Values estimated by a neural network for possibly hypothetical materials (not calculations):

ML-r2SCAN+rVV10 run on Rb7Li8CuPb8Se16 (I41/amd) finished: magnetic moment = 0.000 μ_B/atom
ML-r2SCAN run on CdGaSe2 (Cc) finished: polaron mass for holes = 0.66 m₀
ML-r2SCAN+U run on FeMnSbO6 (P-31c), at 300 K finished: heat-capacity-weighted anharmonic linewidth-to-frequency ratio in percent = 1.14
ML-r2SCAN run on Y14Zn7Cu7Ni3Rh9 (Imm2) finished: spectral reflectance R(λ) at 650 nm = 58.0 %